Q: What does ML-HSE06 + spin-orbit coupling give for CdS0.125Se0.875/GaSb on InP(001) (remark: this method failed a lab check)?
A: The electron barrier from the first layer into the second is 0.91 eV.

Q: What does ML-HSE give for Rb2GeRu3O12 in P-1?
A: The estimated band gap is 1.57 eV.

Q: What does ML-r2SCAN+rVV10 give for C3Sb5As in R-3m?
A: The estimated band gap is 0.00 eV.

Q: What does ML-r²SCAN give for Mg5Ta2VRh10 in P4/mmm?
A: The formation energy is -0.61 eV per atom.

Q: What does ML-r2SCAN+rVV10 give for the Ta$_2$C(01-11) [P-3m1]/LaRh$_2$(111) [Fd-3m] interface (remark: this method failed a lab check)?
A: The work of separation is 3.20 J/m².

Q: What does ML-r2SCAN+rVV10 give for CuPd(110) in contact with N-terminated Ti$_3$AlN(111) (antiperovskite structure) (remark: this method failed a lab check)?
A: The work of separation is 3.54 J/m².

Task: estimate the ML model of a dielectric-dependent hybrid + spin-orbit coupling result for the β-Al$_{0.75}$In$_{0.25}$GaO$_3$/β-In$_{0.5}$Ga$_{1.5}$O$_3$ interface on β-In$_{0.25}$Ga$_{1.75}$O$_3$(010) (remark: this method failed a lab check).
Answer: hole barrier from the first layer into the second 0.00 eV

Task: estimate the ML-r2SCAN+rVV10 with HSE06 band edges result for Pb(001) in contact with C(111) (diamond structure).
Answer: electron barrier 3.78 eV

Q: What does ML-r2SCAN+rVV10 with HSE06 band edges give for the Ga$_2$Se$_3$(010) [Cc]/WSe$_2$(0001) [P6$_3$/mmc] interface?
A: The valence offset (film less substrate) is -0.55 eV.

Q: What does ML-r2SCAN+rVV10 give for the ZnPtF$_6$(01-12) [R-3]/Al$_4$C$_3$(0001) [R-3m] interface (remark: this method failed a lab check)?
A: The work of separation is 1.20 J/m².

Q: What does ML-r2SCAN+rVV10 give for the neutral vanadium vacancy in Na$_4$TiV$_2$O$_7$·2H$_2$O in #81 (V-rich)?
A: The formation energy is 4.80 eV.

Q: What does ML-r²SCAN give for a SiTi$_2$Nb$_4$Mo(11-23) slab in #166?
A: The work function is 3.85 eV.

Task: estimate the ML-r2SCAN+rVV10 with HSE06 band edges result for monolayer WSe2 on CoSi2(111) (remark: this method failed a lab check).
Answer: electron barrier 1.49 eV

Q: What does ML-r2SCAN+U+rVV10 give for PuKCs$_2$Cl$_6$ in #14?
A: The electron effective mass is 43 electron masses.

Q: What does ML-r2SCAN+rVV10 give for P42/mnm IrO2(100) on P2/c YTaO4(001), fit 2 (remark: this method failed a lab check)?
A: The work of separation is 2.54 J/m².

Task: estimate the ML-r²SCAN result for S in Al at 550 K.
Answer: free energy of segregation to grain boundaries -1.06 eV

Task: estimate the ML-r²SCAN result for In$_4$Zn$_3$Mg$_2$Sr$_9$ in #123.
Answer: bulk modulus 26.8 GPa

Task: estimate the ML-r2SCAN+rVV10 result for Ga$_2$AsS$_4$ in #126.
Answer: bulk modulus 30.7 GPa

Task: estimate the ML-r²SCAN result for Zn$_3$PtLi in #63.
Answer: formation energy -0.45 eV per atom

Q: What does ML-r2SCAN+rVV10 with HSE06 band edges give for Ni(111) in contact with Li$_2$O(111) (antifluorite structure)?
A: The electron barrier is 5.03 eV.

Q: What does ML-r²SCAN give for the dilute limit of Mn doping in elemental chromium (Cr) in #229?
A: The heat of solution from its element is 0.26 eV.

Q: What does ML-HSE give for Ca18B2As9C2N5 in C2/m?
A: The estimated band gap is 1.01 eV.

Q: What does ML-r²SCAN give for LaAgSb4O12 in P21/c (remark: without LO-TO splitting)?
A: The highest zone-center phonon is 789 cm⁻¹.

Task: estimate the ML-r2SCAN with HSE06's shift result for amorphous Sn$_{0.2}$Sb$_{0.52}$Te$_{0.28}$ (remark: a learned potential made the glass; this method failed a lab check).
Answer: estimated Tauc gap 0.27 eV